All values below are estimates from a machine-learned model of what the named method would give, not calculations or measurements. Some random noise has been added.

System: the complex formed when one Mo atom in an interstitial position joins a cluster of three P substituted next to a vacancy in diamond cubic Si (Fd-3m); functional: ML-predicted HSE06; neutral-interstitial binding energy: about 2.4 eV.
For N at an interstitial site attached to a vacancy decorated with four Mg on adjacent substitutional sites in diamond cubic Si (Fd-3m), ML-predicted HSE06 gives the attachment energy (one extra neutral interstitial joining a neutral cluster, positive if bound) as about 3.0 eV.
The relaxed separation work (lower of the values for leaving the impurity on the film or on the substrate) for the Pd(001)/C-ended WC(0001) interface after the addition of O at 8.0 atoms per nm² (remark: this method has passed no lab check, and failed one on pairs that react), according to ML-predicted r2SCAN+rVV10, is 1.2 J m⁻².
For the complex formed by O-site As and the Cu interstitial in α-SnO, the ML-predicted HSE06 binding energy (positive if they attract) (between neutral defects) is about 0.7 eV.
Using ML-predicted HSE06, we find that the E_bind (positive = bound) for neutral defects for a Mg dopant on a Si site neighboring a Sc dopant on a Si site (Mg(Si)–Sc(Si)) in zincblende Si0.5Ge0.5 (ordered alloy) is about 0.50 eV.
Density functional theory with ML-predicted r2SCAN puts the segregation energy per atom (most stable interface position minus a position inside the semiconductor) for an interface between Ti2AlN and Si(110) containing substitutional Se (remark: an idealized interface) at about -2.5 eV.
This section concerns a pair made of B-site Be and a vanadium interstitial in h-BN (P6₃/mmc, #194), whose binding energy (positive if they attract) (between neutral defects) in ML-predicted HSE06 is about 4.2 eV.
As for a complex of Co on the Al site and the Hf interstitial in theta-Al₂O₃, the E_bind (positive if bound) for neutral pair from neutral constituents with ML-predicted HSE06 comes out at 5.73 eV.
With exchange and correlation described by ML-predicted HSE06, the Eb (neutral defects, positive means attraction) for a complex of Cl incorporated on the P sublattice and Nb incorporated on the In sublattice (Cl_P–Nb_In) in zinc blende InP is 0.1 eV.
Question: For interstitial Ni next to interstitial vanadium in diamond cubic Si (Fd-3m), what is the binding energy (neutral defects, positive if bound) in ML-predicted HSE06? Answer: 0.97 eV.
Next is interstitial Fe next to interstitial Mo in diamond-cubic Ge (Fd-3m), where ML-predicted HSE06 puts the binding energy (neutral pair from neutral constituents, isolated defects minus complex) at about 1.50 eV.
For the complex formed by Al in an interstitial position and a Bi-for-Te substitution in zinc-blende CdTe (F4̄3m, cubic), we find the ML-predicted HSE06 binding energy (positive if they attract) (between neutral defects) to be 2.5 eV.
The ML-predicted r2SCAN value of the segregation energy (energy change on moving the dopant from inside the semiconductor to its most stable interface site) for one Ge atom in place of a host Si atom at the plane of contact between CoSi2 and Si(110) (remark: an idealized interface) is about -0.25 eV.
What does ML-predicted HSE06 give for the vacancy-dopant cluster binding energy (amount by which the neutral cluster lies below all its isolated neutral parts) of a vacancy whose nearest neighbours include one Te and one N in diamond cubic Si (Fd-3m)? about 5.1 eV.
System: an interface holding B at a coverage of 0.79 ML between Cr(110) and C-ended WC(0001) (remark: not checked against measurements); functional: ML-predicted r2SCAN; relaxed adhesion energy (work per area to split the interface, minimized over which surface keeps the impurity): 4.0 J m⁻².
Using ML-predicted HSE06, we find that the binding energy Eb (neutral pair from neutral constituents, energy cost of separating the pair) for a chlorine substitutional on carbon neighboring a gold substitutional on silicon in 3C-SiC (#216) is about 3.93 eV.
This section concerns the amorphous Hf2La2O7/Si(001) heterointerface hosting one Mo atom in an interstitial position (remark: an idealized interface; a learned potential made the glass), whose minimum segregation energy (interface minus semiconductor interior, at the most favourable site) in ML-predicted r2SCAN is 0.5 eV.
